Estimates for ideal, clean interfaces

Cs(100) on CuFeO2(01-12) by ML-r2SCAN+rVV10 (remark: this method failed a lab check: work of separation) -> work of separation per unit area 0.76 J/m2
Ni(111) on a TiSi-terminated Ti5Si3(0001) substrate by ML-r2SCAN+rVV10 (remark: this method has passed no lab check, and failed one on pairs that react) -> interface separation energy 4.3 J/m2
FeAl3Si2(001) on Ir(100) by ML-r2SCAN+rVV10 -> work of separation per unit area 5.51 J/m2
CoSi2(111) on AgInO2(01-12) by ML-r2SCAN+rVV10 (remark: this method failed a lab check: work of separation) -> work of separation per unit area 1.77 J/m2
ZrS(001) on Ti5Te4(100) by ML-r2SCAN+rVV10 -> work of separation per unit area 0.38 J/m2
TbHg(111) on SiC(100) [F-43m] by ML-r2SCAN+rVV10 (remark: this method failed a lab check: work of separation) -> work of separation per unit area 4.06 J/m2
Hf3AlN(001) on CaZrO3(100) by ML-r2SCAN+rVV10 (remark: this method failed a lab check: work of separation) -> work of separation per unit area 2.05 J/m2
P-3m1 HfTe2(0001) on P-6m2 NbN(10-10) by ML-r2SCAN+rVV10 -> work of separation per unit area 0.45 J/m2
FeNi3(111) on YCo5(0001) by ML-r2SCAN+rVV10 -> work of separation per unit area 4.42 J/m2
Fe(110) on ZrO2(−111) (baddeleyite structure) by ML-r2SCAN+rVV10 (remark: this method failed a lab check: a work of adhesion's change between two substrates) -> interface separation energy 1.71 J/m2
RuTe2(111) on PbCl2(001) by ML-r2SCAN+rVV10 -> work of separation per unit area 0.38 J/m2
NiAs(10-10) on K3As(0001) by ML-r2SCAN+rVV10 (remark: this method failed a lab check: work of separation) -> work of separation per unit area 0.84 J/m2